Task: estimate the ML-r2SCAN result for a dilute Ta solute in Mo [Im-3m].
Answer: heat of solution ΔH_sol from the pure element -0.67 eV

Q: What does ML-HSE06 + spin-orbit coupling give for In0.1875Al0.375Ga0.4375N/Mg0.375Cd0.0625Zn0.5625O (substrate: ZnO(10−10)) (remark: this method failed a lab check)?
A: The valence band offset ΔE_v (positive if lower in Mg0.375Cd0.0625Zn0.5625O) is 0.18 eV.

Q: What does ML-r2SCAN give for LiMnSe2 [P-3m1, No. 164]?
A: The intraband plasma frequency is 2.34 eV.

Q: What does ML-r2SCAN give for Zr4TaIr3 [Pccm, No. 49]?
A: The shear elastic modulus is 60 GPa.

Task: estimate the ML-r2SCAN+rVV10 result for the SbBr3 homobilayer (remark: this method failed a lab check).
Answer: W_sep 0.188 J m⁻²

Task: estimate the ML-r2SCAN with HSE06's shift result for glassy Si0.96Hf0.04O1.634N0.244 (remark: a learned potential made the glass; this method failed a lab check).
Answer: predicted band gap energy by the Tauc method 5.69 eV

Q: What does ML-r2SCAN+rVV10 with HSE06 band edges give for 1L GaS/Td-WTe2 (remark: this method failed a lab check)?
A: The electron Schottky barrier is 1.09 eV.

Q: What does ML-r2SCAN+rVV10 give for glassy Sr0.67Mg0.33O0.586N0.276 (remark: a learned potential made the glass)?
A: The Young modulus is 59 GPa.

Q: What does ML-HSE06 give for Sr2EuReMo4O12 [Pmm2, No. 25]?
A: The predicted band-gap energy is 0.05 eV.

Task: estimate the ML-HSE06 + spin-orbit coupling result for Ga0.5625In0.4375As/In0.125Ga0.875As0.75Sb0.25 (substrate: InP(001)) (remark: this method failed a lab check).
Answer: conduction band offset ΔE_c (positive if lower in In0.4375Ga0.5625As) 0.19 eV

Task: estimate the ML-r2SCAN result for crystalline ZrC on amorphous ZrO2 (remark: a learned potential made the glass; this method failed a lab check).
Answer: effective work function 4.39 eV

Task: estimate the ML-r2SCAN result for YScTe2S [P-62c].
Answer: mean κ_lat at 300 K with no phonon–isotope scattering (r2SCAN phonon BTE) 2.43 W/m·K

Q: What does ML-r2SCAN with HSE06 band edges give for AlN(000-1) contacted by Pt5Ga3 (remark: this method failed a lab check)?
A: The electron Schottky barrier is 2.98 eV.

Task: estimate the ML-r2SCAN result for Ir alloyed with Se (T = 550 K).
Answer: grain-boundary segregation free energy ΔG_seg -1.42 eV

Task: estimate the ML-r2SCAN+U result for TlCeCu2F8 [I422, No. 97].
Answer: m_h* 29.5 m0

Q: What does ML-r2SCAN give for Fe2IrSi [F-43m, No. 216]?
A: The intraband plasma frequency is 5.14 eV.

Q: What does an ML model of the study of adsorption in HSE06+D4 (starting from r2SCAN's structures) give for a (013)-oriented Ba2PtZn surface [Amm2, No. 38]?
A: The ΔE_ads of H (HSE06-D4) is -0.60 eV.

Q: What does ML-r2SCAN+rVV10 with HSE06 band edges give for Bi(0001) on top of lithium niobate-type LiTaO3(10−10)?
A: The electron Schottky barrier is 1.58 eV.

Q: What does ML-r2SCAN+rVV10 give for TiV2Te6 [P-1]?
A: The incompressibility is 30.1 GPa.

Q: What does ML-r2SCAN give for ZrNbAs [P-62m, No. 189]?
A: The predicted band-gap energy is 0.00 eV.

Q: What does ML-r2SCAN give for a neutral vacant N site (Va_N) in Ca5C3N2 [R-3m, No. 166] (under nitrogen-rich conditions)?
A: The energy of formation is 2.96 eV.

Task: estimate the ML-r2SCAN+rVV10 result for F-43m ZnS(110) on Pnna YVO4(010) (remark: this method failed a lab check).
Answer: ideal work of separation 0.70 J m⁻²

Task: estimate the ML-HSE06 result for H vacancy in Na2PtH6 [Fm-3m] (remark: further charges may be stable).
Answer: (0/-) defect level above the top of the valence band 3.85 eV

Task: estimate the ML-HSE06 on a learned potential's paths result for Te migration by the interstitial mechanism in BeZnTe2 [P-4m2] (path: the easiest).
Answer: E_mig 0.16 eV